Surrogate-model predictions for materials that may not exist (not calculations):

crystal & space group & case & method & remark & result \\
\hline
a-B–Al–Si–O–N (16.6 at.% B, 13.8 at.% Al, 10.1 at.% Si, 47 at.% O and 12.5 at.% N) & - & - & ML-r2SCAN+rVV10 & a learned potential made the glass & per-atom formation energy -2.43 eV/atom \\
Zr₆CrAl₂ & P6̄2m, No. 189 & - & ML-r2SCAN & - & incompressibility 97 GPa \\
Zr2TaTiTcGeO12 & P-1 & - & ML-r2SCAN+U and HSE06 & - & ε_inf 5.22 \\
La3CuSnSe7 & P63 & Ba on Sn's site & ML-r2SCAN+rVV10 with HSE06 band edges & further charges may be stable & acceptor level (1-/0) above E_v 0.38 eV \\
film of Tc₃Ti on amorphous HfSiO₄ & - & - & ML-r2SCAN & a learned potential made the glass; this method failed a lab check & effective work function 4.22 eV \\
Y2MgPtO6 & R3 & Pt migration by the vacancy mechanism, charge: 2, path: the easiest & ML-HSE06 on a learned potential's paths & - & migration barrier 2.96 eV \\
AgBiSCl2 & Cmcm & interstitial H, in the growth that favours it most & ML-r2SCAN with HSE06 band edges & further charges may be stable & defect formation energy with E_F halfway between the VBM and CBM 1.15 eV \\
Mg₆CrCu₂Ag₃As₆ & Pm3̄m, No. 221 & - & ML-PBEsol with spin–orbit coupling & - & room-temperature resistivity 49 μΩ cm \\
IrSn₂ in contact with AlGaSb₂(001) & - & - & ML-r2SCAN & - & interfacial energy γ 0.67 J m⁻² \\
SrSm₂S₄ & Cmcm, No. 63 & - & ML-r2SCAN+rVV10 & - & electron effective mass 0.55 m0 \\
β-Al₀.₅In₀.₂₅Ga₁.₂₅O₃/β-Al₀.₇₅Ga₁.₂₅O₃ (substrate: β-Al₁.₂₅Ga₀.₇₅O₃(2̄01)) & - & - & an ML model of a dielectric-dependent hybrid with spin–orbit coupling & this method failed a lab check & conduction band step from β-Al₀.₅In₀.₂₅Ga₁.₂₅O₃ to β-Al₀.₇₅Ga₁.₂₅O₃ 0.43 eV \\
Li(110) on KTaO3(110) (cubic perovskite structure) & - & - & ML-r2SCAN+rVV10 with HSE06 band edges & - & Schottky barrier Φ_n -0.58 eV \\